InMg on amorphous ZrO2 | ML-r²SCAN (remark: a learned potential made the glass; this method failed a lab check) | effective work function of the metal on the dielectric: 3.54 eV